Estimates for ideal, clean interfaces

Task: estimate the ML-estimated r2SCAN+rVV10 result for a film of Ti3SiC2 (0001) [P6_3/mmc] on InGaN2 (100) [Pmc2_1] [wurtzite (11-20)] (remark: this method failed a lab check: work of separation).
Answer: work of separation W_sep 4.1 J/m²

Task: estimate the ML-estimated r2SCAN+rVV10 result for a film of Mo3Si (110) [Pm-3n] on ThRh3 (100) [Pm-3m].
Answer: work of separation W_sep 5.3 J/m²

Q: What does ML-estimated r2SCAN+rVV10 give for a film of RbSmO2 (0001) [R-3m] on CdAs2O6 (10-11) [P-31m]?
A: The work of separation W_sep is 0.7 J/m².

Task: estimate the ML-estimated r2SCAN+rVV10 result for R-3m NaTmS2(10-14) on Amm2 BaTiO3(100).
Answer: work of separation W_sep 1.7 J/m²

Q: What does ML-estimated r2SCAN+rVV10 give for R3m NiS(11-20) on I4/mmm Tb2O2Te(101) (remark: this method failed a lab check: work of separation)?
A: The work of separation W_sep is 1.1 J/m².

Task: estimate the ML-estimated r2SCAN+rVV10 result for a film of TiH2 (101) [I4/mmm] on GeTe (111) [Fm-3m] (remark: this method failed a lab check: work of separation).
Answer: work of separation W_sep 0.9 J/m²

Task: estimate the ML-estimated r2SCAN+rVV10 result for P63/mmc Dy(10-10) on Pm-3m HoHg(100).
Answer: work of separation W_sep 2.4 J/m²

Q: What does ML-estimated r2SCAN+rVV10 give for P63/mmc V2AlC(0001) on Pm-3m PrCd(111)?
A: The work of separation W_sep is 2.8 J/m².

Q: What does ML-estimated r2SCAN+rVV10 give for a film of Au (100) [Fm-3m] on HfRu (100) [Pm-3m]?
A: The work of separation W_sep is 4.2 J/m².

Task: estimate the ML-estimated r2SCAN+rVV10 result for a film of MnF2 (100) [P4_2/mnm] on MgSiN2 (100) [Pna2_1].
Answer: work of separation W_sep 1.9 J/m²

Task: estimate the ML-estimated r2SCAN+rVV10 result for a film of Rb2HgO2 (001) [I4/mmm] on MgO (100) [Fm-3m].
Answer: work of separation W_sep 0.4 J/m²

Q: What does ML-estimated r2SCAN+rVV10 give for Cmcm TaB(010) on I4/m Ti4O5(001)?
A: The work of separation W_sep is 3.6 J/m².

Q: What does ML-estimated r2SCAN+rVV10 give for a film of MgAl2O4 (100) [Fd-3m] on PdS2 (001) [Pbca]?
A: The work of separation W_sep is 0.5 J/m².

Q: What does ML-estimated r2SCAN+rVV10 give for a film of ScB2 (0001) [P6/mmm] on InGa3N4 (010) [Cm] [wurtzite (11-20)] (remark: this method failed a lab check: work of separation)?
A: The work of separation W_sep is 3.2 J/m².

Q: What does ML-estimated r2SCAN+rVV10 give for the Ca (001)–B-terminated VB2 (0001) interface (remark: this method has passed no lab check, and failed one on pairs that react)?
A: The work of separation W_sep is 3 J/m².

Q: What does ML-estimated r2SCAN+rVV10 give for Fd-3m LaRu2(100) on Pm-3m HoTl(110)?
A: The work of separation W_sep is 2.9 J/m².

Q: What does ML-estimated r2SCAN+rVV10 give for Im-3m Ta(110) on C2/m Ti8Se3(20-1)?
A: The work of separation W_sep is 4.2 J/m².

Q: What does ML-estimated r2SCAN+rVV10 give for a film of YB6 (110) [Pm-3m] on Mo3Al2C (110) [P4_132]?
A: The work of separation W_sep is 3.9 J/m².

Q: What does ML-estimated r2SCAN+rVV10 give for a film of Ta3B2 (110) [P4/mbm] on Ag3Sn (001) [Pmmn]?
A: The work of separation W_sep is 3 J/m².

Task: estimate the ML-estimated r2SCAN+rVV10 result for a film of Hf3Te2 (001) [I4/mmm] on ZrSi2 (021) [Cmcm].
Answer: work of separation W_sep 0.5 J/m²

Task: estimate the ML-estimated r2SCAN+rVV10 result for a film of TaIr3 (111) [Pm-3m] on Ru (0001) [P6_3/mmc].
Answer: work of separation W_sep 6.2 J/m²

Task: estimate the ML-estimated r2SCAN+rVV10 result for a film of PtGeSe (010) [Pca2_1] on Te (10-10) [P3_121].
Answer: work of separation W_sep 0.4 J/m²

Q: What does ML-estimated r2SCAN+rVV10 give for a film of TiIr3 (111) [Pm-3m] on YCrO3 (110) [Pnma] (remark: this method failed a lab check: work of separation)?
A: The work of separation W_sep is 2.3 J/m².

Task: estimate the ML-estimated r2SCAN+rVV10 result for the Al3Sc (111)–B-terminated MgB2 (0001) interface (remark: this method has passed no lab check, and failed one on pairs that react).
Answer: work of separation W_sep 4.1 J/m²

Task: estimate the ML-estimated r2SCAN+rVV10 result for Pm-3m PdCu3(100) on R-3m Bi2Te3(0001) (remark: this method failed a lab check: work of separation).
Answer: work of separation W_sep 1.3 J/m²

Task: estimate the ML-estimated r2SCAN+rVV10 result for a film of NdTe (100) [Fm-3m] on Ag2SiO3 (001) [P2_12_12_1] (remark: this method failed a lab check: work of separation).
Answer: work of separation W_sep 1.9 J/m²

Task: estimate the ML-estimated r2SCAN+rVV10 result for a film of Pm (0001) [P6_3/mmc] on MoP (0001) [P-6m2].
Answer: work of separation W_sep 3.7 J/m²

Q: What does ML-estimated r2SCAN+rVV10 give for Imma BaAg2(011) on I4/mmm TiAl3(101)?
A: The work of separation W_sep is 1.8 J/m².

Q: What does ML-estimated r2SCAN+rVV10 give for a film of Ni3B (010) [Pnma] on AgTcO4 (101) [I4_1/a] (remark: this method failed a lab check: work of separation)?
A: The work of separation W_sep is 2.2 J/m².

Q: What does ML-estimated r2SCAN+rVV10 give for a film of Cu3Au (100) [Pm-3m] on RuAl (100) [Pm-3m]?
A: The work of separation W_sep is 4.1 J/m².

Q: What does ML-estimated r2SCAN+rVV10 give for P4/mmm MnGa(001) on I4/mcm Hf2Ge(101)?
A: The work of separation W_sep is 3.2 J/m².

Q: What does ML-estimated r2SCAN+rVV10 give for a film of TbZn (111) [Pm-3m] on Al4CO4 (110) [Cmc2_1] (remark: this method failed a lab check: work of separation)?
A: The work of separation W_sep is 2.2 J/m².